Estimates for ideal, clean interfaces

With surrogate r2SCAN+rVV10, we obtain for cubic ScPtSb(100) covered by cubic InAs(100) a work of separation W_sep of 1.9 J m⁻².